Predictions of a model fitted to DFT for possibly hypothetical materials.

Formula; Symmetry; System; Method; Remark; Result
K1 Na1 Nb2 O4; R-3m, #166; (11-20) surface plane; ML-DFT (r2SCAN); -; surface energy γ 1.24 J m-2
SrB2S4; Cccm; at 300 K; ML-DFT (r2SCAN); -; isotopically pure κ_ph 8.9 W m-1 K-1
Ba3Ag4Au4; Immm; (114) surface; ML-RPBE; -; adsorption energy of atomic hydrogen at the GGA-RPBE level 0.03 eV
TiO₂ (titanium(IV) oxide); P2₁/c, #14; interstitial Li atom (Liᵢ); ML-hybrid DFT (HSE06); further charges may be stable; (+/0) thermodynamic transition level above the valence band edge 3.44 eV
H12 Li14 N2 O3; Cc, #9; -; ML-r²SCAN+rVV10; -; effective mass of holes 9.9 m0
Ag1 Br8 In2 Li1; P-42c, #112; -; ML-r²SCAN+rVV10; -; average electron effective mass 0.43 m0
amorphous Ta₀.₃₈Si₀.₃₆Sc₀.₂₆O₁.₄₉₈N₀.₃₇₅; -; -; ML-DFT (r2SCAN); a learned potential made the glass; estimated bandgap energy with band tails included 2.98 eV
P4/mmm PdHg(101) on Pnma GeSe(100); -; -; ML-r²SCAN+rVV10; this method failed a lab check; ideal work of separation (W_sep) 0.83 J m-2
Cu1 Ge2 La1 Pt1; P2₁/c, #14; -; ML-DFT (r2SCAN); -; B_0 118 GPa
Al3 Au1 P2 Sr3; P-62m, #189; -; ML-DFT (r2SCAN); -; estimated E_gap 0.00 eV
amorphous ZnO/InGaAs₂ gate stack; -; -; ML-r²SCAN with hybrid band edges; "a learned potential made the glass; this method failed a lab check"; electron injection barrier 0.27 eV
amorphous 78.8CaO–21.2La₂O₃ (mol%); -; -; ML-r²SCAN+rVV10; a learned potential made the glass; per-atom formation energy -3.20 eV/atom
Fm-3m TbTe(100)/P-31m Li₂ZrF₆(10-10) interface; -; -; ML-r²SCAN+rVV10; this method failed a lab check; ideal work of separation (W_sep) 0.32 J m-2
Ga2 S5 Si1; P2₁/c, #14; -; ML-r²SCAN+rVV10; without LO-TO splitting; maximum zone-center phonon frequency (no LO-TO splitting) 586 1/cm
Co3Pt; Pm-3n; neutral Co vacancy, Co-rich; ML-DFT (r2SCAN); -; defect formation enthalpy ΔH_f 1.43 eV
Au2 Rh1 Sc1; P4/mmm, #123; -; ML-DFT (r2SCAN); -; estimated E_gap 0.00 eV
Al1 Cu7 Y2; P-4m2, #115; -; ML-DFT (r2SCAN); -; B_0 107 GPa
Au1 Y2 Zn7; P-4m2, #115; (112) surface plane; ML-DFT (r2SCAN); -; surface energy γ 1.16 J m-2
B4 Ba1 F2 O6; P-1, #2; -; ML-r²SCAN+rVV10; -; B_0 40.6 GPa
amorphous 82Y₂O₃–18P₂O₅ (mol%); -; -; ML-r²SCAN+rVV10; a learned potential made the glass; per-atom formation energy -3.64 eV/atom
As2 Ra2 Sr1; P-3m1, #164; -; ML-DFT (r2SCAN); -; effective mass of holes 0.60 m0
Ca2NiTl2Sn; P3m1; -; ML-DFT (r2SCAN); -; formation enthalpy -0.38 eV/atom
Ac4 Te3; C2/m, #12; -; ML-hybrid DFT (HSE06); -; estimated E_gap 0.00 eV
amorphous SiO2/HfO2 with an oxide layer of 75% Tm and 25% B; -; -; ML-DFT (r2SCAN); "a learned potential made the glass; this method failed a lab check; the HfO2 is largely crystalline"; V_t shift -0.212 V
Pd2 Sc1 Zn2; P2₁/c, #14; (10-1) surface plane; ML-r²SCAN+rVV10; -; E_vac − E_F 4.05 eV
TeO₃ (tellurium(VI) oxide); P6₁22, #178; N incorporated on the O sublattice (NO); ML-r²SCAN with HSE06 band edges; further charges may be stable; (+/0) thermodynamic transition level above the valence band edge 1.13 eV
Ge2 In2 Sc3; P1, #1; -; ML-DFT (r2SCAN); -; free-carrier plasma frequency 2.67 eV
Rh3In3Ga; R-3m; -; ML-DFT-PBEsol; -; B_0 145 GPa
Pd5Pt3; P63mc; (10-10) surface; ML-DFT (r2SCAN); -; surface energy γ 1.76 J m-2
Ge1 Mn1 O5 Y1; C222₁, #20; -; ML-r²SCAN+U; -; formation enthalpy -2.64 eV/atom
Im-3m Nb(110) on I4/mmm SnH2(101); -; -; ML-r²SCAN+rVV10; this method failed a lab check; ideal work of separation (W_sep) 2.49 J m-2
GaCu2Ni4Rh2; C2/m; -; ML-hybrid DFT (HSE06); -; estimated E_gap 0.00 eV